Surrogate-model predictions

Crystal	Case	Method	Remark	Charge-state transition level (0/1-) referenced to the VBM [eV]
4H-SiC	Si-site Al complexed with C-site Ti (Al(Si)–Ti(C))	ML-predicted HSE06	shallow levels aren't counted	1.82